Estimates for ideal, clean interfaces

monoclinic BiVO4(010) on top of SrO2(001) by ML-r2SCAN+rVV10 → work of separation 0.79 J/m²
HoHg(111) on top of Pd(100) by ML-r2SCAN+rVV10 → work of separation 4.03 J/m²
TiSi(001) on top of CuAlS2(101) by ML-r2SCAN+rVV10 (remark: this method failed a lab check: work of separation) → work of separation 1.45 J/m²
N-terminated Ta2N(0001) (ε-Fe2N structure) with a Sb(0001) overlayer by ML-r2SCAN+rVV10 (remark: this method has passed no lab check, and failed one on pairs that react) → work of separation 0.42 J/m²
R-3m Sb2Te2Se(0001) on P63mc ZnS(10-10) [4H polytype] by ML-r2SCAN+rVV10 → work of separation 0.26 J/m²
P4/mmm CoPt(001) on P63/mmc AgCoO2(10-10) by ML-r2SCAN+rVV10 (remark: this method failed a lab check: work of separation) → work of separation 2.51 J/m²
Cmcm La3TaO7(100) on P4/nmm SmSF(001) by ML-r2SCAN+rVV10 → work of separation 0.71 J/m²
Ti2C(100) on top of Ba2SnO4(001) by ML-r2SCAN+rVV10 (remark: this method failed a lab check: work of separation) → work of separation 1.44 J/m²
CuScO2(11-20) on top of Ag2ZnSnS4(001) by ML-r2SCAN+rVV10 → work of separation 0.79 J/m²
Yb(111) on top of TiSb2(101) by ML-r2SCAN+rVV10 → work of separation 1.84 J/m²
trigonal SiO2(10-11) on top of CaMg2Sb2(0001) by ML-r2SCAN+rVV10 → work of separation 1.83 J/m²
P6422 TaSi2(0001) on I4/mmm Pa(110) by ML-r2SCAN+rVV10 → work of separation 3.84 J/m²
ThRh3(100) on top of In(110) by ML-r2SCAN+rVV10 → work of separation 4.04 J/m²
TiAl(101) on YB2(10−11) (aluminium diboride structure) by ML-r2SCAN+rVV10 (remark: this method has passed no lab check, and failed one on pairs that react) → work of separation 2.77 J/m²
TiSi(001) on top of Cs(110) by ML-r2SCAN+rVV10 → work of separation 0.76 J/m²
Fm-3m Na2O(111) on F-43m BeS(110) by ML-r2SCAN+rVV10 → work of separation 0.3 J/m²